ML estimates (not first-principles results):

| formula | space group | system | method | ΔEf [eV] |
|---|---|---|---|---|
| Mg₃Mn₂Tc₂ | Immm, #71 | neutral V(Mn) defect, Mn-rich | ML-r2SCAN | 1.35 |
| ZrNd₂Os₃Si₉ | Cmmm, #65 | neutral V(Nd) defect, Nd-rich | ML-r2SCAN | 4.82 |
| ErS₂ | P2₁/c, #14 | neutral V(Er) defect, Er-rich | ML-r2SCAN | 7.68 |
| Ti₃Sn | I4̄, #82 | neutral V(Ti) defect, Ti-rich | ML-r2SCAN | 1.82 |
| LaAuSi | P4/nmm | neutral Au vacancy, Au-rich | ML-r2SCAN | 1.50 |
| Ba₅In₅Si | P6̄m2, #187 | neutral V(Si) defect, Si-rich | ML-r2SCAN | 1.01 |
| Cu2HgInTeS3 | Cm | neutral Te vacancy, Te-rich | ML-r2SCAN+rVV10 | 1.07 |
| Ca3Mn6PbS12O4 | Pnma | neutral O vacancy, O-rich | ML-r2SCAN | 2.76 |
| Mg₃Na₂S₂ | Fmm2, #42 | neutral V(Mg) defect, Mg-rich | ML-r2SCAN | 0.38 |
| InC | P-3 | neutral In vacancy, In-rich | ML-r2SCAN | 1.19 |
| LaPdIr4 | Cmcm | neutral Ir vacancy, Ir-rich | ML-r2SCAN | 0.60 |
| Sc₅ZrN₆ | C2/m, #12 | neutral V(N) defect, N-rich | ML-r2SCAN | 4.40 |
| CoY₇Br₁₂ | R3̄, #148 | neutral V(Y) defect, Y-rich | ML-r2SCAN+rVV10 | 1.88 |
| Si₅BN₄ | Imma, #74 | neutral V(N) defect, N-rich | ML-r2SCAN | 4.31 |
| beryllium phosphorus nitride | R3̄, #148 | neutral V(N) defect, N-rich | ML-r2SCAN | 4.30 |
| CsMgTe₂Pt₁₁ | R32, #155 | neutral V(Mg) defect, Mg-rich | ML-r2SCAN | 3.29 |